Predictions of a model fitted to DFT for real and hypothetical materials (not calculations).

Q: What does ML-DFT-r2SCAN give for the potassium calcium niobium arsenide K₂CaNbAs₃ [P1̄, No. 2]?
A: The enthalpy of formation is -0.81 eV per atom.

Task: estimate the ML-DFT-r2SCAN result for the (001) surface of scandium copper germanide Sc₂CuGe [Amm2, No. 38].
Answer: WF 2.91 eV

Task: estimate the ML-DFT-HSE06 result for the manganese zirconium tantalum oxide Mn₂ZrTaO₈ [Cmmm, No. 65].
Answer: estimated E_g 0.00 eV

Q: What does ML-r²SCAN+rVV10 with HSE06 band edges give for cubic Mo(110) deposited on trigonal TiS₂(0001) (remark: this method failed a lab check)?
A: The n-SBH is 0.23 eV.

Q: What does ML-DFT-r2SCAN give for the amorphous SiO₂/HfO₂ interface modified by an oxide layer of 75 at.% Mg and 25 at.% Al on a cation basis (remark: a learned potential made the glass; this method failed a lab check; the HfO2 is largely crystalline)?
A: The threshold voltage shift is -0.254 V.

Task: estimate the ML-RPBE result for the (101̄1) surface of tantalum phosphide TaP [P6̄m2, No. 187].
Answer: RPBE ΔE_ads(*H) -0.89 eV

Q: What does ML-DFT-r2SCAN give for AgBSe₂ [Cc, No. 9]?
A: The m_h* is 0.72 mₑ.

Q: What does ML-r²SCAN+rVV10 give for a neutral Si-site vacancy in Cu₃Zr₄Si₄As₁₁ [P3̄m1, No. 164] (Si-rich)?
A: The ΔE_f is 1.23 eV.

Q: What does ML-r²SCAN, quasi-harmonic to first order give for the cerium aluminum nitride Ce₃AlN [Pm3̄m, No. 221]?
A: The r²SCAN orientation-averaged coefficient of linear thermal expansion at 300 K is 8.6 10⁻⁶/K.

Task: estimate the ML-r²SCAN+U result for CMgO₂ [P2₁2₁2, No. 18].
Answer: shear modulus of elasticity 52 GPa

Task: estimate the ML-r²SCAN+U result for the bismuth chromium rhodium oxide Bi₂CrRhO₆ [R3, No. 146].
Answer: bulk modulus B_0 147 GPa

Q: What does ML-HSE06 + SOC give for the interface of GaAs with Zn₀.₅Mg₀.₅Se, pseudomorphic on Zn₀.₄₃₇₅Mg₀.₅₆₂₅S(110) (remark: this method failed a lab check)?
A: The conduction band offset (Zn₀.₅Mg₀.₅Se relative to GaAs) is 0.07 eV.